Q: What does ML-r2SCAN give for an antiperovskite Mg<sub>3</sub>SbN(100) slab?
A: The ionization potential is 4.30 eV.

Task: estimate the ML-r2SCAN+rVV10 result for Zn3Sb2 (I4/mmm).
Answer: heat of formation 0.08 eV per atom

Q: What does ML-r2SCAN+U+rVV10 give for MgRh<sub>2</sub>F<sub>11</sub> (Iba2)?
A: The hole effective mass is 14.5 mₑ.

Task: estimate the ML-HSE06 result for barium magnesium orthosilicate (BaMgSiO<sub>4</sub>) (P2<sub>1</sub>/m).
Answer: optical dielectric constant 2.74